Predictions of a model fitted to DFT for known or invented materials:

ML-r2SCAN gives rhombohedral Ba7CaPd2O12 [R32] a bulk modulus of 94 GPa.
ML-r2SCAN predicts that monoclinic CaIrVO6 [C2/c] has an electronic permittivity of 8.0.
ML-r²SCAN and r²SCAN+rVV10 predicts that triclinic Rb3Tb2DyCd3Te9 [P-1] has a static dielectric constant of 11.8.
ML-r2SCAN predicts that amorphous SiO2/HfO2 with a dipole layer of Tl oxide (remark: a learned potential made the glass; this method failed a lab check; the HfO2 is largely crystalline) has a threshold shift of -1.157 V.